Machine-learning estimates, not calculations

According to ML-estimated r2SCAN+rVV10, V2AlC(0001) [P63/mmc] grown on K2PdCl6(111) [Fm-3m] (remark: this method failed a lab check: work of separation) has a separation work of 2.45 J m⁻².